Rough figures, taken from calculations and perturbed at random.

We consider C on O's site next to Ga on Al's site in alpha-Al2O3 (R-3c) (remark: C_O–Ga_Al(+6) may not be converged), for which the approximate HSE06 hybrid DFT metastable (6+/5+) defect level below the bottom of the conduction band is 6.4 eV.
For a system consisting of Ti on Ga's site next to interstitial O in beta-Ga2O3 (C2/m), the approximate HSE06 hybrid DFT metastable (+/0) defect level below the bottom of the conduction band is 1.63 eV.
Evaluating the metastable (2+/+) defect level below the bottom of the conduction band for a complex of Ga incorporated on the Sn sublattice and N incorporated on the O sublattice (Ga<sub>Sn</sub>–N<sub>O</sub>) in rutile tin(IV) oxide (No. 136) with approximate HSE06 hybrid DFT gives 1.2 eV.
As for a complex of S incorporated on the O sublattice and Zr incorporated on the Hf sublattice (S<sub>O</sub>–Zr<sub>Hf</sub>) in monoclinic hafnium(IV) oxide, the metastable (4+/3+) defect level below the bottom of the conduction band with approximate HSE06 hybrid DFT comes out at 3.80 eV.
Question: For a complex of Al incorporated on the Hf sublattice and Ba incorporated on the Hf sublattice (Al<sub>Hf</sub>–Ba<sub>Hf</sub>) in m-hafnium(IV) oxide, what is the metastable (2-/3-) defect level below the bottom of the conduction band in approximate HSE06 hybrid DFT? Answer: 3.69 eV.
The approximate HSE06 hybrid DFT functional places the metastable (-/2-) defect level below the bottom of the conduction band for a complex of F in an interstitial position and F in an interstitial position (F<sub>i</sub>–F<sub>i</sub>) in 4H-carborundum (No. 186) at 1.0 eV.
Q: What is the approximate HSE06 hybrid DFT metastable (2+/+) defect level below the bottom of the conduction band for a complex of C incorporated on the N sublattice and a N vacancy (C<sub>N</sub>–V<sub>N</sub>) in wurtzite gallium mononitride? A: about 1.97 eV.
The approximate HSE06 hybrid DFT data give the metastable (3+/2+) defect level below the bottom of the conduction band for a complex of W incorporated on the In sublattice and an O self-interstitial (W<sub>In</sub>–O<sub>i</sub>) in bixbyite diindium trioxide (No. 206) as 1.55 eV.
For a complex of F incorporated on the O sublattice and H in an interstitial position (F<sub>O</sub>–H<sub>i</sub>) in bromellite (beryllium monoxide), we find the approximate HSE06 hybrid DFT metastable (+/0) defect level below the bottom of the conduction band to be 6.01 eV.
Result for a complex of C incorporated on the O sublattice and an O vacancy (C<sub>O</sub>–V<sub>O</sub>) in ordered Hf<sub>0.5</sub>Zr<sub>0.5</sub>O<sub>2</sub> (No. 7, ordered alloy structure), approximate HSE06 hybrid DFT level, metastable (2+/+) defect level below the bottom of the conduction band: 1.96 eV.
When a complex of Mg incorporated on the Zn sublattice and an O vacancy (Mg<sub>Zn</sub>–V<sub>O</sub>) in InGaZnO<sub>4</sub> (indium gallium zinc oxide) (No. 10, ordered alloy structure) is treated with approximate HSE06 hybrid DFT, the metastable (2+/+) defect level below the bottom of the conduction band is -0.04 eV.
Here the metastable (+/0) defect level below the bottom of the conduction band for C on N's site next to Cd on Ga's site in wurtzite GaN (P63mc) is given by approximate HSE06 hybrid DFT as about 2.9 eV.
Approximate HSE06 hybrid DFT puts the metastable (2-/3-) defect level below the bottom of the conduction band for a complex of Ca incorporated on the Hf sublattice and Ca incorporated on the Hf sublattice (Ca<sub>Hf</sub>–Ca<sub>Hf</sub>) in monoclinic hafnium(IV) oxide (remark: the host may rearrange around Ca_Hf–Ca_Hf(-2)) at 3.29 eV.
We consider interstitial O in β-Si3N4 (P63/m), for which the approximate HSE06 hybrid DFT metastable (0/-) defect level below the bottom of the conduction band is about 3.45 eV.
Turning to a complex of S incorporated on the O sublattice and H in an interstitial position (S<sub>O</sub>–H<sub>i</sub>) in beta-gallium sesquioxide, the approximate HSE06 hybrid DFT metastable (4+/3+) defect level below the bottom of the conduction band amounts to 4.25 eV.
For a complex of C incorporated on the O sublattice and Mg incorporated on the In sublattice (C<sub>O</sub>–Mg<sub>In</sub>) in bixbyite diindium trioxide (remark: C_O–Mg_In(+3) has rearranged away from the named sites), the approximate HSE06 hybrid DFT metastable (4+/3+) defect level below the bottom of the conduction band is about 1.00 eV.
[approximate HSE06 hybrid DFT] The metastable (2+/+) defect level below the bottom of the conduction band for a complex of Ge incorporated on the Y sublattice and Hf incorporated on the Y sublattice (Ge<sub>Y</sub>–Hf<sub>Y</sub>) in cubic yttrium sesquioxide (No. 206) is 1.23 eV.
Q: What is the approximate HSE06 hybrid DFT metastable (0/-) defect level below the bottom of the conduction band for a complex of a substitutional N dopant and a substitutional Pt dopant (N<sub>Si</sub>–Pt<sub>Si</sub>) in c-elemental silicon (remark: N_Si–Pt_Si(-1) has rearranged away from the named sites)? A: about 1.2 eV.
